Estimated by a model fitted to DFT

Ba on Hf's site next to Re on Hf's site in monoclinic HfO2 in P21/c was studied in ML-predicted HSE06 (remark: shallow levels aren't counted), where its charge-state transition level (+2/+1) referenced to the VBM equals 0.72 eV.